Estimates, from a fitted model

Table. ML-estimated formation energy [eV/atom].
MnTl6Te4 is -0.34
Cs4SiS2O10 is -2.25
Cl4Pr2S is -2.62
Pr4Sm2SeO8 is -3.71
Zn0.8Nb0.2S2 is -0.72
CeCaO3 is -3.56
Li3Ge2Bi3F20 is -2.60
LiCsO2 is -1.45
Au4MnGd is -0.47
B6H14O is -0.19
Fe5Sr6O is -0.24
GdCs2H5 is -0.44
W2Ca3S9 is -1.26
SeS2 is 0.00
Cd2Nb [Immm] is 0.05
LiAlCH2O5 is -2.07